crystal & symmetry & functional & result \\
\hline
Zr5Fe4Cu & P4/mmm & ML-r²SCAN & ωp 3.5 eV \\
ordered MgIn0.5Ga4.5 & P4/mmm & ML-r²SCAN & ωp 8.7 eV \\
NiBi3 & Pnma & ML-r²SCAN+rVV10 & ωp 3.6 eV \\
Ta2VSe2S4 & C2/m & ML-r²SCAN+rVV10 & ωp 1.4 eV \\
TaPdTe5 & Cmcm & ML-r²SCAN & ωp 3.2 eV \\
KCu4Te2S & P4/mmm & ML-r²SCAN & ωp 2.5 eV \\
La2Al2Ge2C & C2/m & ML-r²SCAN & ωp 1.3 eV \\
La2Pt2Al & Cmmm & ML-r²SCAN & ωp 4.1 eV \\
Ca4CuBi4 & P42/nmc & ML-r²SCAN+rVV10 & ωp 2.7 eV \\
NbFe2As3S5 & Pm & ML-r²SCAN & ωp 1.3 eV \\
Pd3NiAg2 & P21/m & ML-r²SCAN & ωp 4.8 eV \\
CaScRh6B4 & Pmmm & ML-r²SCAN & ωp 3.7 eV \\
Sc3Nb15As2S25 & Pca21 & ML-r²SCAN+rVV10 & ωp 1.0 eV \\
KRhPaS3 & Cmcm & ML-r²SCAN & ωp 1.7 eV \\
Pr3Y3Cu2Si2Rh18 & P-3m1 & ML-r²SCAN & ωp 3.0 eV \\
In2Ti5N3 & R-3m & ML-r²SCAN, from the Fermi surface & mean plasma energy ħω_p 2.8 eV \\
Sc3Co29Cu3Pd4 & Imma & ML-r²SCAN & ωp 3.6 eV \\
WZr4 & Im-3m & ML-r²SCAN & ωp 5.5 eV \\
V2PS2 & R-3m & ML-r²SCAN+rVV10 & ωp 2.4 eV \\
Sc4TiIn2 & R-3m & ML-r²SCAN & ωp 1.6 eV \\
La2MgCu4Ga3 & P-4m2 & ML-r²SCAN & ωp 4.1 eV \\
Sc6SnSi2S3 & C2/m & ML-r²SCAN & ωp 2.9 eV \\
GaSnBi & R3m & ML-r²SCAN+rVV10 & ωp 6.2 eV \\
GdCuSc2 & Cmcm & ML-r²SCAN & ωp 2.3 eV \\